{"compound": "monoclinic AlAsS3", "space_group": "P21/c", "system": "neutral Al vacancy (VAl), Al-rich", "method": "ML-r2SCAN+rVV10", "formation enthalpy [eV]": 4.77}
{"compound": "Ca2IrAg", "space_group": "P6/mmm", "system": "neutral Ir vacancy, Ir-rich", "method": "ML-DFT (r2SCAN)", "formation enthalpy [eV]": 0.97}